Surrogate-model predictions

Task: estimate the ML-HSE06 result for In at a Si site beside B substituting for Hf in hafnon, HfSiO4.
Answer: equilibrium binding energy at the valence band's top 1.36 eV

Q: What does estimated r2SCAN give for Fe interstitial [+3] in AlN (space group P63mc) (wurtzite)?
A: The energy barrier for diffusion (excluding formation) is 2.01 eV.